{"compound": "SiTaSrOx glass (Si:Ta:Sr = 44:39:17)", "method": "ML-r2SCAN", "remark": "a learned potential made the glass", "estimated gap with tail states [eV]": 3.95}
{"compound": "AlSiTiOx glass (Al:Si:Ti = 45:45:10)", "method": "ML-r2SCAN", "remark": "a learned potential made the glass", "estimated gap with tail states [eV]": 3.14}